Surrogate-model predictions

## iron diphosphide (101) [Pnnm] with a Ba₂ZnN₂(001) [I4/mmm] overlayer
ML-r2SCAN+rVV10 results
work of separation: 1.35 J m⁻²

## gallium phosphide (100) [F4̄3m] with a Zr₅Si₃(101̄0) [P6₃/mcm] overlayer
ML-r2SCAN+rVV10 results
remark: this method failed a lab check: work of separation
work of separation: 3.11 J m⁻²

## CoAl(110) on NiSi(011) (MnP structure)
ML-r2SCAN+rVV10 results
remark: this method has passed no lab check, and failed one on pairs that react
work of separation: 3.58 J m⁻²

## copper(I) bromide (110) [F4̄3m] with a PrPt₂(110) [Fd3̄m] overlayer
ML-r2SCAN+rVV10 results
remark: this method failed a lab check: work of separation
work of separation: 1.64 J m⁻²